Crystal & Space group & Method & Density-of-states mass of conduction electrons [m₀] \\
\hline
CrSr$_{2}$F$_{8}$ & C2/m & ML-r2SCAN+U & 12 \\
Cs$_{2}$Sr$_{2}$SSeF$_{2}$ & P4mm & ML-DFT-r2SCAN & 0.4 \\
NaTl$_{3}$Se$_{2}$O$_{6}$ & P-3m1 & ML-DFT-r2SCAN & 1.9 \\
Sr$_{2}$RbIO$_{6}$ & R3 & ML-DFT-r2SCAN & 0.6 \\
SnBi$_{2}$CaO$_{6}$ & R3 & ML-DFT-r2SCAN & 2.4 \\
CdFr$_{2}$P$_{2}$O$_{7}$ & Pnma & ML-DFT-r2SCAN & 0.5 \\
K3GeF7 & P4/mbm & ML-DFT-r2SCAN & 0.6 \\
Sn$_{3}$Tl$_{4}$Ac$_{4}$S$_{4}$O$_{14}$ & Ibam & ML-DFT-r2SCAN & 0.4 \\
C$_{32}$H$_{28}$Br$_{2}$CuN$_{4}$O$_{2}$ & P-1 & ML-r2SCAN+rVV10 & 10 \\
TiMoWO8 & R3 & ML-DFT-r2SCAN & 4 \\
CuNa$_{2}$F$_{4}$ & C2/m & ML-DFT-r2SCAN & 19 \\
GdRb$_{3}$I$_{4}$Br$_{2}$ & C2 & ML-r2SCAN+rVV10 & 30 \\
PdSr3V4O12 & P-1 & ML-r2SCAN+U & 2.1 \\
C$_{6}$H$_{4}$BrNO$_{3}$ & P2$_{1}$/c & ML-r2SCAN+rVV10 & 7 \\
SnNiO$_{3}$ & Pna2$_{1}$ & ML-r2SCAN+U & 0.3 \\
MnCdNa$_{2}$O$_{4}$ & P2/m & ML-DFT-r2SCAN & 1.5 \\
Rb2PbMgO4 & P2/m & ML-DFT-r2SCAN & 0.4 \\
CaNaBaKAs$_{2}$O$_{8}$ & P2$_{1}$/c & ML-DFT-r2SCAN & 0.5 \\
Na$_{2}$GeO$_{3}$ & Cmc2$_{1}$ & ML-DFT-r2SCAN & 0.4 \\
Al$_{5}$BiO$_{10}$ & C2/m & ML-r2SCAN+U & 0.6 \\
Sr$_{11}$Te$_{4}$O$_{23}$ & P1 & ML-DFT-r2SCAN & 0.5 \\
Ca$_{2}$SrBaF$_{8}$ & Cmc2$_{1}$ & ML-DFT-r2SCAN & 0.6 \\
MoUCs$_{2}$F$_{8}$ & P-1 & ML-r2SCAN+U & 15 \\
C18H16MnN5S4 & P-1 & ML-r2SCAN+rVV10 & 7 \\
C$_{10}$H$_{8}$Br$_{2}$CdCl$_{2}$N$_{2}$ & P2$_{1}$/c & ML-r2SCAN+rVV10 & 6 \\
Sr$_{4}$H$_{20}$B$_{6}$N$_{2}$O$_{14}$ & P-1 & ML-r2SCAN+rVV10 & 0.6 \\
VMg$_{3}$PO$_{8}$ & Cmce & ML-DFT-r2SCAN & 12 \\
Ta$_{3}$Sn$_{5}$O$_{12}$F & P6$_{3}$/m & ML-DFT-r2SCAN & 3 \\
SrMnK$_{2}$Br$_{6}$ & R-3 & ML-r2SCAN+U+rVV10 & 4 \\
GaP3O9 & P21/c & ML-DFT-r2SCAN & 0.6 \\
Mg2GaSbO6 & R3 & ML-DFT-r2SCAN & 0.3 \\
TcAgLiBr$_{6}$ & P-31c & ML-r2SCAN+rVV10 & 6 \\